Output of a DFT surrogate (not simulated directly)

AsGeLa9N7 in #164
functional: ML-r2SCAN
bulk resistivity at room temperature: 116 μΩ-cm

copper indium sulfide (Cu3In2S2) in #166
functional: ML-r2SCAN
bulk resistivity at room temperature: 37.1 μΩ-cm

In6N5 in C2/m
functional: ML-r2SCAN
bulk resistivity at room temperature: 52 μΩ-cm

strontium iridium nitride (Sr3IrN3) in #176
functional: ML-r2SCAN
bulk resistivity at room temperature: 152 μΩ-cm

ruthenium gallium arsenide (Ru2GaAs) in #12
functional: ML-r2SCAN
bulk resistivity at room temperature: 27.2 μΩ-cm

lanthanum lead oxide (La2PbO) in #194
functional: ML-r2SCAN
bulk resistivity at room temperature: 70 μΩ-cm

AlLa3Si4Sr2VW in #164
functional: ML-r2SCAN
bulk resistivity at room temperature: 136 μΩ-cm

barium telluride (Ba2Te) in #166
functional: ML-PBEsol with spin–orbit coupling
bulk resistivity at room temperature: 66 μΩ-cm

K2Rb3Sn20Ir15 intermetallic in #46
functional: ML-PBEsol
bulk resistivity at room temperature: 108 μΩ-cm

titanium indium platinum carbide (Ti3In12PtC4) in #136
functional: ML-r2SCAN
bulk resistivity at room temperature: 48 μΩ-cm

tungsten germanide (WGe5) in #182
functional: ML-PBEsol with spin–orbit coupling
bulk resistivity at room temperature: 43.6 μΩ-cm

BHTa2 in #156
functional: ML-PBEsol
bulk resistivity at room temperature: 13.2 μΩ-cm

chromium silicide (Cr2Si) in #140
functional: ML-r2SCAN
bulk resistivity at room temperature: 65 μΩ-cm

AsMg2Te in #194
functional: ML-PBEsol with spin–orbit coupling
bulk resistivity at room temperature: 48 μΩ-cm

tantalum platinum arsenide (Ta4PtAs) in #15
functional: ML-r2SCAN
bulk resistivity at room temperature: 102 μΩ-cm

NbIr intermetallic in #123
functional: ML-PBEsol with spin–orbit coupling
bulk resistivity at room temperature: 13.1 μΩ-cm

YPd5Ag2 in I4/mmm
functional: ML-PBEsol with spin–orbit coupling
bulk resistivity at room temperature: 9.9 μΩ-cm

SmNiFe intermetallic in #194
functional: ML-r2SCAN
bulk resistivity at room temperature: 60 μΩ-cm

nickel gallium boride (Ni4GaB) in #71
functional: ML-r2SCAN
bulk resistivity at room temperature: 19.5 μΩ-cm

yttrium hafnium nitride (YHf2N) in #194
functional: ML-r2SCAN
bulk resistivity at room temperature: 52 μΩ-cm

Fe2MnGa intermetallic in #123
functional: ML-PBEsol
bulk resistivity at room temperature: 28.5 μΩ-cm

yttrium bismuth selenide (Y2BiSe) in #63
functional: ML-PBEsol
bulk resistivity at room temperature: 44.3 μΩ-cm

lithium tantalum niobium nitride (Li20Ta2Nb3N20) in #38
functional: ML-PBEsol
bulk resistivity at room temperature: 75 μΩ-cm

titanium tantalum indium carbide (TiTa3In2C2) in #11
functional: ML-PBEsol
bulk resistivity at room temperature: 24.5 μΩ-cm

Mg6In3Rh5 intermetallic in #146
functional: ML-PBEsol
bulk resistivity at room temperature: 27.6 μΩ-cm

SrMgBi3 intermetallic in #119
functional: ML-PBEsol
bulk resistivity at room temperature: 53 μΩ-cm

lanthanum hafnium oxide (La6Hf3O2) in #139
functional: ML-PBEsol with spin–orbit coupling
bulk resistivity at room temperature: 86 μΩ-cm

Tm2Ni2Mg in P4/mbm
functional: ML-r2SCAN
bulk resistivity at room temperature: 28.7 μΩ-cm

MgAg2In intermetallic in #225
functional: ML-r2SCAN
bulk resistivity at room temperature: 6.1 μΩ-cm

molybdenum ruthenium zinc boride (Mo2RuZn4B2) in #59
functional: ML-PBEsol
bulk resistivity at room temperature: 35.1 μΩ-cm

chromium iron germanide (CrFe15Ge6) in #10
functional: ML-PBEsol
bulk resistivity at room temperature: 57 μΩ-cm

Mg2IrIn intermetallic in #123
functional: ML-r2SCAN
bulk resistivity at room temperature: 9.4 μΩ-cm